Estimates, from a fitted model

For each compound: ML-estimated band gap energy [electron volts]; ML-estimated formation enthalpy per atom [eV/atom]; ML-estimated Debye temperature [kelvin]
NaGa3Se5 | 2.80 -0.89 200
CuI₂ | 1.48 -0.23 134
Sr3H3I2Br | 4.34 -1.46 202
KTaPbS₄ | 1.72 -1.04 180
MnHgSe2 | 1.15 -0.53 158
CsTiAs₃O₇ | 2.75 -1.96 287
Ga1.56Sb0.44Se0.3 | 0.62 -0.22 231
Cs6Ge0.4Si1.6S7 | 3.39 -1.37 150
BaY₂MgO₅ | 5.26 -3.53 460
CsMn₂Br₅ | 4.29 -1.45 128
CdSi₀.₇Ge₀.₃As₂ | 1.21 -0.17 264
K₃Ga₃Sn₇S₂₀ | 2.61 -0.81 219
Li₀.₃Na₀.₇ZnAs | 1.25 -0.54 292
Ba₂Sr₈Eu₃Al₃O₁₉ | 3.55 -3.33 391
Ga₅Te₄P | 1.45 -0.50 206
NSI | 2.47 0.41 138
Fe₂W₃O₈ | 1.10 -1.85 381
AgAl₀.₀₈Ga₀.₉₂O₂ (Pna2₁, No. 33) | 2.27 -1.45 270
Sc0.4Ga0.6N | 3.65 -1.23 573
YbGa₂P₃O₁₂ | 4.19 -2.76 491
Ca₀.₁Ni₀.₉CO₃ | 4.17 -1.57 600
Hg₀.₉₆Mn₀.₀₄S | 1.65 -0.28 142
W0.85Mo0.15O3 | 2.68 -2.15 381
Tm₄Se₃O₄ | 1.81 -3.08 270